Predictions of a model fitted to DFT for real and hypothetical materials (not simulated directly):

We ran ML-DFT (r2SCAN) on the (331) surface plane of Zr6BeSb (space group Fm-3m, #225) and found that its γ_surf is 1.55 J/m². When the (100) surface plane of RbAlO2 (space group Fd-3m, #227) is calculated with ML-DFT (r2SCAN), the γ_surf is 1.14 J/m². We ran ML-r2SCAN+rVV10 on the (001) surface plane of Sr3Zn2 (space group I4/mmm, #139) and found that its γ_surf is 0.52 J/m². When the (001) surface plane of BaCoSb2O7 (space group P-1, #2) is calculated with ML-r2SCAN+U, the γ_surf is 0.85 J/m². We ran ML-DFT-PBEsol on the (10-2) surface of KMg2BiP2O9 (space group P2/m) and found that its γ_surf is 0.58 J/m². We ran ML-DFT (r2SCAN) on the (211) surface plane of HfNb9 (space group P4/m, #83) and found that its γ_surf is 2.27 J/m². We ran ML-DFT (r2SCAN) on the (0001) surface plane of Au2Pd3Ga (space group R-3m, #166) and found that its γ_surf is 1.11 J/m². We ran ML-DFT (r2SCAN) on the (001) surface of PrRuAl3 (space group I4mm) and found that its γ_surf is 1.30 J/m². We ran ML-r2SCAN+rVV10 on the (112) surface plane of CdCl2 (space group I-42d, #122) and found that its γ_surf is 0.29 J/m². We ran ML-r2SCAN+rVV10 on the (110) surface plane of In2Sb2AsPt3Au3 (space group P1, #1) and found that its γ_surf is 0.98 J/m². When the (010) surface plane of CuTlSi2As4 (space group Pc, #7) is calculated with ML-DFT (r2SCAN), the γ_surf is 0.55 J/m². We ran ML-DFT (r2SCAN) on the (041) surface plane of Na5NpS5 (space group Cmcm, #63) and found that its γ_surf is 0.34 J/m².